Machine-learning estimates, not calculations

zirconium monotelluride (112̄0) covered by hafnium(101̄0) by ML-predicted r2SCAN+rVV10 → work of separation (WoS) 2.48 J/m2
iron(II,III) oxide (110) covered by Mo₃Ga(110) by ML-predicted r2SCAN+rVV10 → work of separation (WoS) 3.38 J/m2